Formula & Space group & Functional & Imaginary part of the dielectric constant due to interband transitions at 0.5 eV \\
\hline
Ta$_2$PtSe$_2$S$_4$ & C2/m & ML-r2SCAN+rVV10 & 5.9 \\